Estimated by a model fitted to DFT

With ML-estimated DFT-HSE06, we obtain for a N(i)-As(Si) pair in zinc-blende silicon carbide a binding energy (positive if they attract) (As_Si(+1) + N_i(+1) → As_Si–N_i(+2)) of -0.58 eV.
With surrogate DFT-HSE06, we obtain for a V(Si)-Re(Si) pair in α-quartz silica [P3221, #154] a binding energy (positive if they attract) (between neutral defects) of 4.31 eV.
Calculations on a Ge(Al)-Cd(Al) pair in alpha-alumina [R-3c, #167] with surrogate DFT-HSE06 yield a binding energy (positive if they attract) (Cd_Al(-1) + Ge_Al(-1) → Cd_Al–Ge_Al(-2)) of -0.26 eV.
With surrogate DFT-HSE06, we obtain for Ag on Cd's site next to Be on Cd's site in zinc-blende CdTe [F-43m] a binding energy (positive if they attract) (between neutral defects) of 0.09 eV.
Calculations on a N(P)-F(P) pair in zinc-blende indium phosphide with estimated DFT-HSE06 yield a binding energy (positive if they attract) (between neutral defects) of 0.4 eV.
Calculations on a Sr(Ga)-C(N) pair in alpha-gallium nitride with surrogate DFT-HSE06 yield a binding energy (positive if they attract) (C_N(0) + Sr_Ga(0) → C_N–Sr_Ga(0)) of 0.84 eV.
Calculations on a Ni(i)-F(i) pair in wurtzite beryllium oxide [P63mc, #186] with ML-predicted DFT-HSE06 yield a binding energy (positive if they attract) (F_i(-1) + Ni_i(+2) → F_i–Ni_i(+1)) of 2.2 eV.
Calculations on a Be(i)-Be(Zr) pair in monoclinic zirconia with estimated DFT-HSE06 yield a binding energy (positive if they attract) (Be_Zr(-2) + Be_i(0) → Be_Zr–Be_i(-2)) of 1.12 eV.
Calculations on a H(i)-Sn(Hf) pair in baddeleyite-type hafnium oxide with ML-DFT-HSE06 yield a binding energy (positive if they attract) (between neutral defects) of 1.13 eV.
Calculations on a Sc(Mg)-I(O) pair in B1 magnesium oxide with surrogate DFT-HSE06 yield a binding energy (positive if they attract) (I_O(+1) + Sc_Mg(+1) → I_O–Sc_Mg(+2)) of -0.37 eV.
With ML-predicted DFT-HSE06, we obtain for C on In's site next to N on O's site in bixbyite In2O3 [Ia-3] a binding energy (positive if they attract) (between neutral defects) of 2.2 eV.
With ML-estimated DFT-HSE06, we obtain for a Ta(Ga)-Ta(Ga) pair in beta-gallium oxide a binding energy (positive if they attract) (Fermi level at the conduction band's bottom) of 0.44 eV.
Calculations on Al on Y's site next to Ga on Y's site in cubic Y2O3 [Ia-3] with ML-estimated DFT-HSE06 yield a binding energy (positive if they attract) (Al_Y(0) + Ga_Y(-2) → Al_Y–Ga_Y(-2)) of 0.49 eV.
With ML-estimated DFT-HSE06, we obtain for a V(Ge)-Mo(Ge) pair in alpha-quartz germanium dioxide [P3121, #152] a binding energy (positive if they attract) (between neutral defects) of 2.9 eV.
Calculations on a W(B)-O(N) pair in BN (boron nitride) [F-43m, #216] with ML-DFT-HSE06 yield a binding energy (positive if they attract) (Fermi level at the conduction band's bottom) of 3.11 eV.
With ML-predicted DFT-HSE06, we obtain for a C(O)-Be(Sn) pair in tetragonal tin monoxide a binding energy (positive if they attract) (Be_Sn(0) + C_O(+4) → Be_Sn–C_O(+4)) of 2.6 eV.